Estimates, from a fitted model

# ML-estimated phononic thermal conductivity [W m⁻¹ K⁻¹]; ML-estimated shear modulus [GPa]
Cr0.61Zn0.39Sb 3.39 40
ordered TlSe0.5S1.5 (Pnma) 0.73 11
CaPt2Si2 5.01 37
AgCdInSe3 0.83 14
ordered Ba0.5Sr0.5Ge 1.34 24
AlB2Co 12.9 130
Er6In32S21 1.16 22
BeSnP2 27.9 52